Surrogate-model predictions

Within ML-estimated HSE06, the (V_Al + Te_O) complex in sapphire (Al2O3) is found to have a binding energy (positive if they attract) (Te_O(+2) + v_Al(-1) → Te_O–v_Al(+1)) of 6.65 eV.
Within estimated HSE06, the (Ti_B + Mg_B) complex in c-BN (remark: shallow levels aren't counted) is found to have a transition level below conduction band (0/-1) of 1.2 eV.
The (Ni_i + Ge_Ti) complex in anatase (TiO2) was studied in ML-HSE06 (remark: shallow levels aren't counted), where its transition level above valence band (+1/0) equals 3.26 eV.
Within estimated HSE06, the (Fe_i + Zn_Si) complex in 3C-SiC (F-43m, #216) (remark: shallow levels aren't counted) is found to have a transition level above valence band (+2/+1) of 0.23 eV.
K migration by the vacancy mechanism in NiSi2 (Fm-3m) (fluorite-type, on Ni's site, paired with a vacancy of Ni) was studied in ML-r²SCAN, where its migration barrier equals 3.48 eV.
The (Sb_Zn + B_In) complex in ZnGaInO4 (P2/m, #10) (ordered arrangement of the alloy atoms) was studied in ML-HSE06 (remark: shallow levels aren't counted), where its transition level above valence band (+3/+2) equals 2.03 eV.
Within ML-estimated HSE06, the (Si_Zr + Sc_Hf) complex in ZrHfO4 (Pc, #7) (ordered arrangement of the alloy atoms) (remark: shallow levels aren't counted) is found to have a transition level above valence band (+1/0) of 0.75 eV.
Within ML-predicted HSE06, the (V_Ge + W_Ge) complex in rutile GeO2 (P4_2/mnm, #136) is found to have a binding energy (positive if they attract) (W_Ge(+2) + v_Ge(-2) → W_Ge–v_Ge(0)) of 2.88 eV.